Estimates, from a fitted model

For each compound: ML-estimated lattice thermal conductivity [W/(m K)]; ML-estimated incompressibility [GPa]; ML-estimated Young's modulus [GPa]; ML-estimated linear thermal expansivity [ppm/K]
Ag2P3RbSe6 = 0.52 23 27.0 20.6
Cu0.01Bi2Te2.88Se0.12 = 0.79 35 47.4 15.5
Sr4.95Bi0.05Al2Sb6 = 0.91 39 56 15.0
WCoSb6 = 1.98 90 126 11.6
Cu2Ga0.16Ge0.84Se3 = 2.06 50 57 9.7
AgAs4Nd = 1.74 72 88 12.7
Ba5Ga2Sb6 = 0.78 34 49.1 15.5
HfNiSb = 4.41 130 159 10.9